Machine-learning estimates, not calculations

ML-hybrid DFT (HSE06) predicts that the P_O–La_Hf center in ferroelectric orthorhombic HfO2 (remark: shallow levels aren't counted) has a transition level above valence band (+4/+2) of 2.19 eV.